Estimates, from a fitted model

# ML-estimated a lattice parameter [Å]; ML-estimated bulk modulus [GPa]; ML-estimated volume per atom [Å³]; ML-estimated thermal conductivity [W m⁻¹ K⁻¹]; ML-estimated hardness [GPa]
La2TmBrO4 (P4/mmm) is 4.007 75 18.11 2.77 3.97
Y-Ni-Ga compound YNi3.63Ga1.37 (P6/mmm) is 5.179 133 14.37 22.7 7.0
CuTiGeS4 (Fd-3m) is 9.93 90 18.16 1.06 3.26
Rb0.98Fe0.37Co0.63O2 (R-3m) is 4.830 62 16.49 2.77 4.04
Zn0.95Hg0.05Se (zinc mercury selenide) (F-43m) is 5.838 62 22.9 5.1 1.37
SrFNa0.78Bi1.22S3 (P4/nmm) is 4.248 42.2 23.2 0.88 1.37
Pr0.9Ce0.1B6 (praseodymium cerium boride) (Pm-3m) is 4.247 169 10.12 63 26.6
SrSi2.62Ag1.38 (I4/mmm) is 5.417 77 20.3 21.8 5.3
Ni7As3 (nickel arsenide) (P6_3/mmc) is 5.984 165 12.14 13.2 3.94
Tm-Co-Au compound TmCo4Au (P6/mmm) is 5.296 150 14.37 15.9 3.99
Ba3CaTi2O8 (barium calcium titanium oxide) (P-3m1) is 5.516 94 15.58 1.82 6.4
Zn10DyAl2 (P42/nnm) is 8.00 88 16.04 30.0 5.4
Cr2AlCl9 (chromium aluminum chloride) (P-3m1) is 7.63 15.3 23.9 1.40 1.99
Zn2OsS6 (zinc osmium sulfide) (Fm-3m) is 6.85 74 18.12 4.07 4.21
Tb4CaCl (terbium calcium chloride) (F-43m) is 10.68 39.4 31.5 0.95 1.38
Yb0.94Cr0.2Fe3.8Sb12.07 (ytterbium chromium iron antimonide) (Im-3) is 9.61 89 22.2 1.47 4.07
K2Ca2Ti3O9 (potassium calcium titanium oxide) (R3) is 5.639 103 13.26 2.07 5.8
Ti1.05As0.03Nb0.9Cr4.02 (Fd-3m) is 7.19 206 13.87 29.1 9.2
Cs4HgCl6 (cesium mercury chloride) (P4/mnc) is 11.20 13.1 36.0 0.385 0.471
thiospinel Fe2NiS4 is 9.37 83 15.70 3.58 3.28
Al2CoGe (aluminum cobalt germanide) (Pm-3m) is 4.513 120 14.48 27.4 6.7
Mg2SiB2Rh5 (P4/mbm) is 9.02 204 12.39 36.8 11.3
K3O20Ga14 (Pm-3m) is 7.27 104 12.91 5.4 8.1
Pr-In-Pd compound PrIn2Pd5 (I4/mmm) is 4.664 119 17.78 25.3 3.85
Te2As2S (R-3m) is 3.880 40.8 25.8 1.07 1.32
Sm2LuClO4 (P4/mmm) is 4.059 89 16.54 3.19 5.0
BaInBiO4 (barium indium bismuth oxide) (P6_322) is 5.779 75 16.75 1.51 4.64
P0.94As0.06 (R-3m) is 6.123 30.4 20.0 7.1 3.66
Ni7Mn2H6O14 (P63) is 5.676 119 8.57 3.89 6.3
TmZn2AgTe4 (F-43m) is 7.79 41.5 28.5 0.96 1.46
YbSb2Pd (P4/nmm) is 4.293 79 22.9 12.3 2.88
NiI1.9Br0.1 (R-3m) is 4.221 19.0 29.4 1.90 1.19